Estimates, from a fitted model

# ML-estimated volume per atom [Å³]; ML-estimated bulk modulus [GPa]; ML-estimated temperature of fusion [K]; ML-estimated total thermal conductivity [W/(m K)]; ML-estimated formation enthalpy [eV/atom]
LiCaGa₃N₄ = 11.7 134 1700 5.1 -0.77
NiIr₃ = 13.4 306 2100 72 0.00
Mn₃P₆Cr₄O₂₄ = 11.2 115 1600 3.88 -2.46
LiSiSe₂ = 22 30.9 950 2.93 -0.95
Lu2Si2S7 = 22 57 1500 2.45 -1.49
Rb2ScGe4O10F = 15.1 73 1500 1.60 -2.39
CsYW₂O₈ = 14.1 102 1600 2.52 -2.71
NaNdAs4O12 = 13.4 75 1300 2.85 -1.96
Ba₃Zn₂As₇HO₂₃ = 13.7 63 1200 1.68 -1.92
Na₂Y₂Al₂O₇ (P2₁/c) = 13.1 102 1700 2.42 -3.28
Zn₃I₂O₂ = 23 34.0 1100 1.87 -1.31
Ir₄Fe = 13.8 304 2200 40.1 -0.04
AgNa₅S₇Si₂ (C2/c) = 22 31.0 980 0.75 -1.13
La₆Tl₄Cr = 31 49.4 1300 0.87 -0.42
Sc₆H₈N₂O₉F₂ = 10.3 84 1300 2.84 -2.52
SrSmFeO4 = 13.3 142 1900 3.59 -2.94
ZnIn₂Se₃S (P1) = 26 38.5 1300 2.43 -0.75
VFeP = 11.7 203 1800 11.9 -0.76
AlRh₀.₉₂Pd₀.₀₈ = 13.4 198 2100 65 -1.05
KGd₃F₁₀ = 13.9 78 1400 2.29 -4.21
PtNi0.8Co0.2 = 13.2 230 1700 68 -0.11
BaCoEuO₄ = 14.2 111 1700 2.85 -2.64
NaH₁₀S₂N₄O₈ = 9.6 21.4 470 0.98 -0.87
Pr₂Bi₅ = 31 54 1200 9.9 -0.69